Estimated by a model fitted to DFT

| Crystal | Space group | Case | Method | Result |
|---|---|---|---|---|
| monoclinic hafnia | - | copper in an interstitial position neighboring lithium in an interstitial position | ML-predicted hybrid DFT (HSE06) | association energy (positive = bound) for Cu_i[-] + Li_i[-] → (Cu_i–Li_i)[2-] 0.32 eV |
| gallium(III) phosphide (GaP) | - | gallium-site germanium neighboring gallium-site tantalum | ML-estimated hybrid DFT (HSE06) | association energy (positive = bound) for neutral defects 0.41 eV |
| beta-silicon nitride | P6_3/m | silicon-site titanium neighboring chromium in an interstitial position | ML-predicted hybrid DFT (HSE06) | association energy (positive = bound) for Ti_Si[0] + Cr_i[3+] → (Ti_Si–Cr_i)[3+] 0.36 eV |
| 4H-silicon carbide | - | carbon-site tellurium neighboring a carbon interstitial | surrogate hybrid DFT (HSE06) | association energy (positive = bound) for Fermi level at the valence band maximum -1.93 eV |
| zinc telluride (ZnTe) | - | carbon in an interstitial position neighboring hydrogen in an interstitial position | ML-estimated hybrid DFT (HSE06) | association energy (positive = bound) for neutral defects 2.34 eV |
| alpha-Al2O3 | R-3c | Fe on Al's site next to Fe on Al's site | ML-estimated hybrid DFT (HSE06) | association energy (positive = bound) for Fe_Al[0] + Fe_Al[+] → (Fe_Al–Fe_Al)[+] 0.25 eV |
| cassiterite (stannic oxide) | - | tin-site magnesium neighboring oxygen-site selenium | ML-estimated hybrid DFT (HSE06) | association energy (positive = bound) for neutral defects 2.65 eV |
| gallium(III) nitride (GaN) | - | gallium-site copper neighboring nitrogen-site sulfur | ML-predicted hybrid DFT (HSE06) | association energy (positive = bound) for Cu_Ga[-] + S_N[+] → (Cu_Ga–S_N)[0] 1.09 eV |